At the ML-r2SCAN level, Ba₂CdB₆O₁₂ [P1̄, No. 2] (remark: without LO-TO splitting) shows a top zone-centre optical mode of 1567 1/cm. At the ML-r2SCAN level, the Si_Ta + Ta_Si antisite pair in TiTaSi [P6̄2m, No. 189] (charge: 0) shows a site-exchange energy for two neighboring atoms of 3.50 eV. According to ML-r2SCAN+rVV10, monolayer MoSSe (S side down) on Au(100) has an unrelaxed work of separation W_sep of 0.76 J m⁻². At the ML-r2SCAN with HSE06 band edges level, Al on Sb's site in RbSbSe2 [C2/c] (remark: further charges may be stable) shows an acceptor ionization energy (0/1−) of 1.50 eV. At the ML-RPBE level, the (001) surface plane of Ba₂PtSi [P2₁/m, No. 11] shows an energy of adsorption of CO (GGA-RPBE) of -1.15 eV. At the ML-HSE06+SOC level, Ga₀.₈₇₅Al₀.₁₂₅Sb/Ga₀.₅₆₂₅Al₀.₄₃₇₅Sb, strained to InP (001) (remark: this method failed a lab check) shows a valence band lineup (Al₀.₁₂₅Ga₀.₈₇₅Sb measured from Al₀.₄₃₇₅Ga₀.₅₆₂₅Sb) of 0.14 eV. According to ML-r2SCAN+rVV10 with HSE06 band edges, Al3Sc(111) on MgGa2O4(001) (spinel structure) has an n-SBH of 0.85 eV. According to an ML model of the study of a defect (r2SCAN, against HSE06's band edges), niobium substituting for hafnium in Bi₁₂HfO₂₀ [I23, No. 197] (remark: further charges may be stable) has a defect formation energy (DFE) with EF at the center of the band gap, under defect-favoring growth conditions of -0.18 eV.